Predictions of a model fitted to DFT for materials that may not exist:

With ML-r²SCAN+rVV10 with HSE06 band edges, we obtain for monolayer α-In2Se3 (octahedral In down) on Zr(0001) (remark: this method failed a lab check) an Ec − EF at the interface of 0.4 eV.
Calculations on AgScSiS4 in I-4, tetragonal with an ML model of an optimally tuned hybrid with spin-orbit coupling yield a predicted band gap of 3.7 eV.
With ML-r²SCAN+D3, we obtain for melt-quenched amorphous As22Si5Te67Se6 (remark: a learned potential made the glass) a predicted bandgap without tail states of 1.0 eV.
Calculations on melt-quenched amorphous Ti0.49Ta0.32Al0.19O1.28N0.523 with ML-r²SCAN+rVV10 (remark: a learned potential made the glass) yield a modulus of elasticity in tension of 144 GPa.
Calculations on the β-Al0.25In0.25Ga1.5O3/β-(Al0.75Ga0.25)2O3 heterojunction grown on β-Al1.25Ga0.75O3(001) with an ML model of a dielectric-dependent hybrid with spin–orbit coupling (remark: this method failed a lab check) yield a VBO (first layer relative to the second layer) of 0.4 eV.
With ML-r²SCAN+rVV10 with HSE06 band edges, we obtain for the As2Te3 (001)/SrTiO3 (110) heterointerface a VBO (film relative to the substrate) of 2.4 eV.
Calculations on a (001) slab of Ca4SiP4 in P2_1/c, monoclinic (from the bulk band edges) with ML-DFT-HSE06 yield an IP of 3.5 eV.
Calculations on the BeO (0001)A/MgF2 (100) interface with ML-r²SCAN+rVV10 (remark: this method failed a lab check) yield an interface separation energy of 1.5 J m-2.
Calculations on Ca2AlGaCo2Ni2Rh2 in P4/mmm, tetragonal with ML-DFT-r2SCAN yield a rigidity modulus of 50 GPa.
Calculations on Ge-doped hcp-Co at 500 K with ML-DFT-r2SCAN yield a free energy of solute segregation to grain boundaries of -0.3 eV.
With an ML model of a learned potential, we obtain for melt-quenched amorphous Ge37Se5Si6Te52 a mass density of 5.1 g/cm3.
Calculations on BiMgO3 in R-3, rhombohedral with ML-r²SCAN+U yield a conduction-band effective mass of 0.6 m₀.
With ML-DFT-r2SCAN, we obtain for a (010) slab of Sr2CaMg4Be2N6 in Cm, monoclinic an IP of 3.4 eV.
With ML-DFT-r2SCAN, we obtain for KAlGeO4 in Pna2_1, orthorhombic a static dielectric constant ε0 of 7.
With ML-r²SCAN+rVV10 with HSE06 band edges, we obtain for P63/mmc Mg(0001) on I4/mmm Bi2O2Se(112) (remark: this method failed a lab check) an Ec − EF at the interface of -0.7 eV.
Calculations on the Sb2Te3 monolayer/Pb (111) interface with ML-r²SCAN+rVV10 yield a work of adhesion W_adh for rigid separation of 0.4 J m-2.